ML estimates for possibly hypothetical materials.

[ML-r2SCAN] monoclinic Eu₅O₄(SeO₃)₂Cl₃(111̄) surface in C2/m, from the bulk band edges: ionization potential = 6.27 eV
[ML-HSE06] AuGaI3Br in P1, (001) surface, from the bulk band edges: ionization potential = 6.68 eV